Approximate values from a learned model for possibly hypothetical materials (not calculations):

We ran ML-DFT-r2SCAN on the (110) face of NiSnZr [No. 216] and found that its mean tensile surface stress (τ_11 + τ_22)/2 is 1.23 N/m.
We ran ML-DFT-r2SCAN on the (01-11) face of AuGe2Ni [No. 164] and found that its mean tensile surface stress (τ_11 + τ_22)/2 is 0.54 N/m.
When the (101) surface of Hf2Ge3Si [C2221] is calculated with ML-DFT-r2SCAN, the mean tensile surface stress (τ_11 + τ_22)/2 is 1.27 N/m.
We ran ML-r2SCAN+U+rVV10 on the (01-13) face of Br2V [No. 164] and found that its mean tensile surface stress (τ_11 + τ_22)/2 is 0.18 N/m.